Machine-learning estimates for real and hypothetical materials (not calculations):

ML-r2SCAN+rVV10 run on HfSeS in P3m1, No. 156 finished: mean electron effective mass = 0.63 m_e
ML-r²SCAN run on Rb5Zr2F13 in C2/m, No. 12 finished: mean electron effective mass = 5.0 m_e